ML estimates for known or invented materials

Q: What does ML-DFT (r2SCAN) give for ZrCo3Fe4Si14 in R3?
A: The density of states at the Fermi level is 0.231 per eV per atom.

Task: estimate the ML-DFT (r2SCAN) result for Cu8 Ga27 Ru8 in P6̄2m.
Answer: density of states at the Fermi level 0.299 per eV per atom

Q: What does ML-r²SCAN+rVV10 give for MnCr3Hg12Te32 in I-42m?
A: The density of states at the Fermi level is 0.140 per eV per atom.

Q: What does ML-DFT (r2SCAN) give for As1 Au1 Ba2 in Cmcm?
A: The density of states at the Fermi level is 0.0573 per eV per atom.